ML hafnium diselenide contacted by nickel disilicide (110); ML-r²SCAN+rVV10; energy per unit area to separate the interface into unrelaxed slabs: 0.4 J/m²